Rough figures, taken from calculations and perturbed at random

monoclinic HfO2 (space group P21/c), La_Hf-Li_i complex by approximate HSE06 (remark: some electrons of La_Hf–Li_i(-2) may be the host's own; some electrons of Li_i(-1) may be the host's own) → charge-conserving binding energy for La_Hf(-1) + Li_i(-1) → La_Hf–Li_i(-2) -0.41 eV